Estimates for ideal, clean interfaces

| formula | functional | remark | result |
|---|---|---|---|
| Pm$\bar{3}$n Nb$_{3}$Sn(100)/Fm$\bar{3}$m HfN(100) junction | estimated r²SCAN+rVV10 | - | work of separation per unit area 2.88 J m-2 |
| P4/mmm NbRu(101)/P6$_{3}$/mmc Cr$_{2}$AlC(10$\bar{1}$0) junction | estimated r²SCAN+rVV10 | - | work of separation per unit area 3.36 J m-2 |
| Fm$\bar{3}$m Co(100)/P6$_{3}$/mmc AuSn(10$\bar{1}$0) junction | estimated r²SCAN+rVV10 | - | work of separation per unit area 2.49 J m-2 |
| Fm-3m Au(100) on P21/m TaSe3(001) | estimated r²SCAN+rVV10 | - | work of separation per unit area 1.06 J m-2 |
| P4$_{2}$/mnm MnF$_{2}$(100)/Pnma YScO$_{3}$(001) junction | estimated r²SCAN+rVV10 | - | work of separation per unit area 1.77 J m-2 |
| P6/mmm NdGa2(0001) on I-42d SiO2(110) | estimated r²SCAN+rVV10 | this method failed a lab check: work of separation | work of separation per unit area 2.63 J m-2 |
| P6/mmm YCu$_{5}$(10$\bar{1}$0)/Pnma Ca$_{2}$SiO$_{4}$(100) junction | estimated r²SCAN+rVV10 | this method failed a lab check: work of separation | work of separation per unit area 1.28 J m-2 |
| Ni(001) on W2B(101) (CuAl2 structure) | estimated r²SCAN+rVV10 | this method has passed no lab check, and failed one on pairs that react | interface separation energy 5.01 J m-2 |
| Pm$\bar{3}$n W(100)/Pca2$_{1}$ ZrO$_{2}$(100) junction | estimated r²SCAN+rVV10 | this method failed a lab check: work of separation | work of separation per unit area 2.9 J m-2 |
| P4/mmm MnPt(001)/Fm$\bar{3}$m HfN(100) junction | estimated r²SCAN+rVV10 | - | work of separation per unit area 2.66 J m-2 |
| Cmcm ZrGe$_{2}$(021)/Fm$\bar{3}$m Yb(100) junction | estimated r²SCAN+rVV10 | - | work of separation per unit area 2.28 J m-2 |
| Fm$\bar{3}$m Pt(110)/P$\bar{3}$m1 La$_{2}$O$_{2}$S(0001) junction | estimated r²SCAN+rVV10 | this method failed a lab check: work of separation | work of separation per unit area 1.65 J m-2 |
| Pnnm CuSe$_{2}$(010)/P6$_{3}$/mmc K$_{3}$As(10$\bar{1}$0) junction | estimated r²SCAN+rVV10 | this method failed a lab check: work of separation | work of separation per unit area 0.64 J m-2 |
| Fm-3m Co(110) on P63mc InN(0001)B | estimated r²SCAN+rVV10 | this method failed a lab check: work of separation | work of separation per unit area 2.98 J m-2 |
| Fd-3m LaPt2(110) on P63/mmc RhTe(10-10) | estimated r²SCAN+rVV10 | - | work of separation per unit area 2.01 J m-2 |
| P6$_{3}$/m Ti$_{3}$Se$_{4}$(10$\bar{1}$0)/P4$_{1}$32 Ta$_{3}$Al$_{2}$C(110) junction | estimated r²SCAN+rVV10 | - | work of separation per unit area 2.21 J m-2 |
| Pt(001)/MoSi$_{2}$(001) | estimated r²SCAN+rVV10 | this method has passed no lab check, and failed one on pairs that react | interface separation energy 5.25 J m-2 |
| P$\bar{1}$ Nb$_{2}$Se$_{9}$(001)/F$\bar{4}$3m CdS(100) junction | estimated r²SCAN+rVV10 | - | work of separation per unit area 0.26 J m-2 |
| P-3m1 Ta2C(10-10) on Fm-3m K2PtCl6(100) | estimated r²SCAN+rVV10 | this method failed a lab check: work of separation | work of separation per unit area 2.39 J m-2 |
| C2/c LaNbO4(010) on Cmc21 HfGeTe4(010) | estimated r²SCAN+rVV10 | - | work of separation per unit area 0.28 J m-2 |
| P63/mmc Nb2AlC(0001) on Cmcm ScSi(111) | estimated r²SCAN+rVV10 | - | work of separation per unit area 3.88 J m-2 |
| P6$_{3}$/mmc Ti$_{2}$AlN(0001)/Fm$\bar{3}$m Ir(111) junction | estimated r²SCAN+rVV10 | - | work of separation per unit area 6.39 J m-2 |
| Pm$\bar{3}$m Sc$_{3}$InN(111)/P$\bar{3}$m1 Li$_{2}$CeP$_{2}$(0001) junction | estimated r²SCAN+rVV10 | this method failed a lab check: work of separation | work of separation per unit area 1.38 J m-2 |
| Im$\bar{3}$m Na(100)/P$\bar{3}$m1 BaMg$_{2}$Sb$_{2}$(0001) junction | estimated r²SCAN+rVV10 | this method failed a lab check: work of separation | work of separation per unit area 0.54 J m-2 |
| Fm$\bar{3}$m PbS(110)/Fm$\bar{3}$m NaCl(100) junction | estimated r²SCAN+rVV10 | - | work of separation per unit area 0.29 J m-2 |
| Al(111)/TiO2-terminated BaTiO$_{3}$(001) | estimated r²SCAN+rVV10 | this method failed a lab check: a work of adhesion's change between two substrates | interface separation energy 1.49 J m-2 |
| I4/mcm CuAl2(211) on Cmcm TiSi2(010) | estimated r²SCAN+rVV10 | - | work of separation per unit area 2.86 J m-2 |
| Fm-3m DyH2(111) on R-3m AgScO2(01-12) | estimated r²SCAN+rVV10 | this method failed a lab check: work of separation | work of separation per unit area 1.81 J m-2 |
| Fm$\bar{3}$m HgPo(100)/Immm Na$_{2}$PtO$_{2}$(010) junction | estimated r²SCAN+rVV10 | this method failed a lab check: work of separation | work of separation per unit area 0.94 J m-2 |
| Pm$\bar{3}$m YMg(110)/P6$_{3}$/mmc Ti$_{2}$AlC(0001) junction | estimated r²SCAN+rVV10 | - | work of separation per unit area 2.87 J m-2 |
| Pm$\bar{3}$m TiRu(110)/R$\bar{3}$m NaScO$_{2}$(10$\bar{1}$4) junction | estimated r²SCAN+rVV10 | this method failed a lab check: work of separation | work of separation per unit area 1.41 J m-2 |
| P6$_{3}$/mmc Ta$_{4}$AlC$_{3}$(0001)/P$\bar{3}$m1 Mg$_{3}$Sb$_{2}$(0001) junction | estimated r²SCAN+rVV10 | this method failed a lab check: work of separation | work of separation per unit area 2.22 J m-2 |